Estimates from a network trained on simulations for real and hypothetical materials (not calculations)

[ML-r²SCAN+rVV10] H13C16I2BrO2 [P-1, No. 2]: valence-band density-of-states effective mass = 5.9 m_0
[ML-r2SCAN] PdCu3ZnLa2 [P-62m, No. 189]: E_form (SOC) = -0.34 eV/atom
[ML-r²SCAN+U] CuSr2O4 [Imma]: largest atomic magnetic moment = 0.50 Bohr magnetons
[ML-r²SCAN+U+rVV10] MoSn2V2F14 [C2, No. 5]: paramagnetic Curie temperature θp = 6 K
[ML-r²SCAN+rVV10] CuBSe2(110) with a MgF2(100) overlayer: interface dipole Δ = 0.08 eV
[ML-r2SCAN] Sr4La2Ga3AgS12 [Cc]: θD = 275 K
[ML-PBEsol] V4Ti3N8 [R-3m, No. 166]: D(EF) = 0.423 per eV per atom
[ML-r2SCAN] CuK2F4 [C2/m, No. 12], temperature: 300 K: v_median of heat-carrying phonons = 2.34 km/s
[ML-r²SCAN+rVV10, against HSE06's band edges] Ta3SeI4Br3 [P63mc, No. 186], interstitial potassium atom: min(ET − EV, EC − ET) for the deepest defect level = 0.385 eV
[ML-r²SCAN+U] La2Cu2MgO6 [I4/mmm], at 300 K: phonon thermal conductivity κph in grains of size 100 nm = 3.00 W/(m·K)
[ML-r2SCAN] wurtz-stannite CdAg2GeS4: largest longitudinal component of the piezoelectric stress tensor in any direction = 0.41 C/m2
[ML-r2SCAN] Ga7Fe16Zr6 [I4/mmm, No. 139]: absolute DOS spin polarization at EF = 3.0 %